Within ML-DFT-r2SCAN, Ni5ScSr4 (space group #123) is found to have an interband part of Im ε(ω) at a photon energy of 1.5 eV of 15.0.

GaCo5Rh2 (space group #71) was studied in ML-DFT-r2SCAN, where its interband part of Im ε(ω) at a photon energy of 1.5 eV equals 32.8.

Au5PdSc4 (space group #123) was studied in ML-DFT-r2SCAN, where its interband part of Im ε(ω) at a photon energy of 1.5 eV equals 9.1.

Ca8Ge (space group #12) was studied in ML-DFT-r2SCAN, where its interband part of Im ε(ω) at a photon energy of 1.5 eV equals 13.3.